Crystal & Symmetry & Functional & E_coh with spin-orbit coupling [eV per atom] \\
\hline
BiPdIn & P63/mmc & ML-DFT (r2SCAN) & 2.97 \\
Mg3Au2Bi & P4/mmm, No. 123 & ML-DFT (r2SCAN) & 2.73 \\
Sc2TaAl & Fm-3m, No. 225 & ML-DFT (r2SCAN) & 4.88 \\
Hf4CTe5 & C2/m, No. 12 & ML-r²SCAN+rVV10 & 5.30 \\
GeZnSb & P4/nmm & ML-DFT (r2SCAN) & 2.51 \\
ScSiCu2 & Cmcm, No. 63 & ML-DFT (r2SCAN) & 4.58 \\
LaCrSb3Pt4 & P-3m1, No. 164 & ML-DFT (r2SCAN) & 4.61 \\
CsMgInAs2 & C2/m & ML-r²SCAN+rVV10 & 2.89 \\